Surrogate-model predictions (not calculations)

[ML-r²SCAN+rVV10] NbSi4 (C2/c, No. 15): shear modulus = 81 GPa
[an ML model of the study of adsorption in HSE06 (starting from r²SCAN's structures)] ClGaPtTe3 (P-3m1, No. 164), (10-12) surface plane: adsorption energy of O by HSE06 = 1.67 eV